Estimated by a model fitted to DFT

| formula | symmetry | system | functional | result |
|---|---|---|---|---|
| 4H-SiC | - | complex of B replacing a Si atom and a Mg_Si substitution | ML-estimated HSE06 | binding energy (positive if they attract) (B_Si(-1) + Mg_Si(+1) → B_Si–Mg_Si(0)) 0.87 eV |
| β-Ga2O3 | - | nearest-neighbor pair of C on the O site and a B atom occupying a Ga site | estimated HSE06 | reaction energy gain for B_Ga(0) + C_O(0) → B_Ga–C_O(0) 0.41 eV |
| HfO2 | Pca21 | interstitial Ni and the V_Hf defect on neighbouring sites | ML-HSE06 | binding energy of the pair in charge state -4 1.62 eV |
| rutile GeO2 | - | one La atom in place of a host Ge atom in the first coordination shell of an extra Co atom between lattice sites | estimated HSE06 | stabilization energy of the pair in La_Ge(-1) + Co_i(+2) → La_Ge–Co_i(+1) 1.12 eV |
| α-quartz SiO2 | - | vacancy of Si next to interstitial F | surrogate HSE06 | E_B (neutral) 2.23 eV |
| crystalline InGaZnO4, with Ga and Zn ordered in rows | - | complex of substitutional As on the O site and Mn on the Ga sublattice at nearest-neighbour separation | ML-predicted HSE06 | pair binding energy (As_O(+1) + Mn_Ga(0) → As_O–Mn_Ga(+1)) 0.65 eV |
| monoclinic ZrO2 | - | N on O's site next to a vacancy of Zr | ML-estimated HSE06 | stabilization energy of the pair in N_O(-1) + v_Zr(-4) → N_O–v_Zr(-5) -0.85 eV |
| indium(III) phosphide | - | Be-for-In substitution adjacent to a vanadium interstitial defect | estimated HSE06 | binding energy (Fermi energy at mid-gap, positive = bound) 1.15 eV |
| β-Si3N4 | - | interstitial K next to substitutional Si on the N site | ML-HSE06 | binding energy associated with Si_N(-1) + K_i(-1) → Si_N–K_i(-2) 0.53 eV |
| 2H-WS2 | P63/mmc | Be on W's site next to interstitial W | ML-estimated HSE06 | binding energy (Fermi level at the valence band's top) 2.39 eV |
| zinc-blende SiGe | - | complex of Be replacing a Ge atom and S in place of one Si atom, an ordered alloy | surrogate HSE06 | binding energy (positive if they attract) (between neutral defects) 3.02 eV |
| hexagonal La2O3 | - | Hf on La's site next to interstitial Cr | surrogate HSE06 | energy lowering upon pairing, Hf_La(0) + Cr_i(-1) → Hf_La–Cr_i(-1) 0.93 eV |
| α-Al2O3 | - | Cl_i interstitial beside Ge in place of one Al atom | ML-predicted HSE06 | binding energy of the +1 complex 0.21 eV |
| diamond-cubic Ge | Fd-3m | first-neighbour pair formed by the Bi_Ge substitutional defect and the Te_Ge substitutional defect | ML-predicted HSE06 | association energy for Bi_Ge(+1) + Te_Ge(+2) + 2 e⁻ → Bi_Ge–Te_Ge(+1) 0.33 eV |
| zinc-blende GaAs | F-43m | 1NN complex of an interstitial Co atom with Ca substituting for Ga | ML-HSE06 | binding energy in the neutral charge state 1.82 eV |
| silicon | - | phosphorus substituting for silicon beside carbon replacing a silicon atom | ML-estimated HSE06 | charge-neutral pair binding energy -0.09 eV |